GaIrMoO6 (space group No. 7) by ML-r2SCAN+U and HSE06 -> largest longitudinal e 0.74 C/m²
Cu3MgPo4 (space group P-43m) by ML-r2SCAN+rVV10 and r2SCAN -> largest longitudinal e 0.21 C/m²
CuZnAuSiSe2S2 (space group No. 4) by ML-r2SCAN+rVV10 and r2SCAN -> largest longitudinal e 0.24 C/m²
TeS5 (space group No. 5) by ML-r2SCAN+rVV10 and r2SCAN -> largest longitudinal e 0.78 C/m²
C3H5N5O3Y (space group No. 9) by ML-r2SCAN+rVV10 and r2SCAN -> largest longitudinal e 0.18 C/m²
SrNiF4 (space group Cmc21) by ML-r2SCAN+U and HSE06 -> largest longitudinal e 0.81 C/m²
GaGe3C3N (space group No. 6) by ML-r2SCAN -> largest longitudinal e 0.34 C/m²
Ba2MoO5 (space group Pna21) by ML-r2SCAN -> largest longitudinal e 2.62 C/m²
AgCd2AlSe4 (space group I-42m) by ML-r2SCAN+rVV10 and r2SCAN -> largest longitudinal e 0.28 C/m²
YPO3 (space group No. 160) by ML-r2SCAN -> largest longitudinal e 0.40 C/m²
MgMnZnSn2F10 (space group No. 149) by ML-r2SCAN+U and HSE06 -> largest longitudinal e 0.29 C/m²
CoV3O8 (space group No. 8) by ML-r2SCAN+U and HSE06 -> largest longitudinal e 1.14 C/m²
Sr2YAlSe5 (space group No. 36) by ML-r2SCAN -> largest longitudinal e 0.16 C/m²
Ba3As2P (space group No. 189) by ML-r2SCAN+rVV10 and r2SCAN -> largest longitudinal e 0.05 C/m²
Ga3Cu6B2SbSe12 (space group I-4) by ML-r2SCAN -> largest longitudinal e 0.13 C/m²
Na3Ga3Sb4 (space group No. 220) by ML-r2SCAN -> largest longitudinal e 0.50 C/m²
ZrOTe (space group P213) by ML-r2SCAN -> largest longitudinal e 0.38 C/m²
Cs2LiPO4 (space group Cmc21) by ML-r2SCAN -> largest longitudinal e 0.04 C/m²
Na2IrCuH6 (space group No. 5) by ML-r2SCAN -> largest longitudinal e 0.26 C/m²
ordered Zn0.5Cd0.5O (space group No. 122) by ML-r2SCAN -> largest longitudinal e 1.06 C/m²
Ru3GeO8 (space group P1) by ML-r2SCAN+U and HSE06 -> largest longitudinal e 0.85 C/m²
BiSnNbO6 (space group No. 173) by ML-r2SCAN -> largest longitudinal e 1.40 C/m²
LiS (space group R3m) by ML-r2SCAN -> largest longitudinal e 0.26 C/m²
Ag3NbS2Se2 (space group No. 35) by ML-r2SCAN+rVV10 and r2SCAN -> largest longitudinal e 0.06 C/m²